Estimated by a model fitted to DFT

| formula | space group | system | theory | remark | result |
|---|---|---|---|---|---|
| B4 ZnO | - | pair made of vanadium in an interstitial position and an Al dopant on a Zn site | ML-HSE | shallow levels aren't counted | (+2/+3) defect level below the bottom of the conduction band 1.07 eV |
| rhombohedral LaAlO3 | R-3c | migration of the Y interstitial, 3+ charge state | ML-estimated r²SCAN | - | migration barrier 1.88 eV |
| zinc-blende AlAs | F-43m | Hf on Al's site next to Si on As's site | ML-HSE | - | binding energy for Hf(Al) (q = +1) + Si(As) (q = -1) -> (Hf(Al)–Si(As)) (q = 0) (positive means attraction) 0.57 eV |
| 4H-SiC | P63mc | migration of the vanadium interstitial, neutral charge state | ML-HSE | - | migration barrier 2.81 eV |
| beta-Si3N4 | P63/m | pair made of K in an interstitial position and a Si-site vacancy | surrogate HSE | - | binding energy for V(Si) (q = -4) + K(i) (q = +1) -> (V(Si)–K(i)) (q = -3) (positive means attraction) 4.72 eV |
| wurtzite GaN | P63mc | interstitial Co next to interstitial N | surrogate HSE | shallow levels aren't counted | (+2/+3) defect level below the bottom of the conduction band 2.6 eV |
| α-quartz SiO2 | P3221 | interstitial C next to interstitial Cu | ML-estimated HSE | - | binding energy for C(i) (q = -2) + Cu(i) (q = -1) -> (C(i)–Cu(i)) (q = -3) (positive means attraction) 0.23 eV |
| bixbyite In2O3 | Ia-3 | Al on In's site next to Mo on In's site | ML-estimated HSE | shallow levels aren't counted | (+1/+2) defect level above the top of the valence band 2.43 eV |
| HfZrO4 | Pc | pair made of an Y dopant on a Zr site and a Ba dopant on a Zr site, compositionally ordered alloy | ML-HSE | shallow levels aren't counted | (+1/+2) defect level above the top of the valence band 0.43 eV |
| BN | F-43m | pair made of a B-site vacancy and a Mg dopant on a B site | ML-HSE | - | binding energy for Mg(B) (q = -1) + V(B) (q = -1) -> (Mg(B)–V(B)) (q = -2) (positive means attraction) 0.58 eV |
| diamond-cubic Si | Fd-3m | Mn–vacancy pair moving on the Si sublattice, 2- charge state | ML-r²SCAN | - | migration barrier 1.53 eV |
| cubic GaAs | - | pair made of Cr in an interstitial position and a Ba dopant on a Ga site | ML-estimated HSE | - | binding energy for Ba(Ga) (q = -1) + Cr(i) (q = +1) -> (Ba(Ga)–Cr(i)) (q = 0) (positive means attraction) 0.57 eV |
| Ge | Fd-3m | P migration by the vacancy mechanism, diamond-cubic, on Ge's site, paired with a vacancy of Ge, charge 0 | ML-HSE | - | migration barrier 1.33 eV |
| rutile GeO2 | P42/mnm | migration of the W interstitial, 4+ charge state | estimated r²SCAN | - | migration barrier 1.99 eV |
| beta-Ga2O3 | C2/m | pair made of Fe in an interstitial position and a Li dopant on a Ga site | surrogate HSE | shallow levels aren't counted | (−1/0) defect level above the top of the valence band 3.24 eV |
| baddeleyite-type HfO2 | - | pair made of vanadium in an interstitial position and a Ca dopant on a Hf site | estimated HSE | shallow levels aren't counted | (−2/−1) defect level above the top of the valence band 4.55 eV |